These calculated values have been blurred a little, so none is exact

monoclinic HfO2 (space group P21/c), Lu on Hf's site next to Nb on Hf's site
functional: approximate HSE06
complex binding energy (> 0 is attractive) for Lu_Hf^{-1} + Nb_Hf^{0} → (Lu_Hf-Nb_Hf)^{-1}: 0.4 eV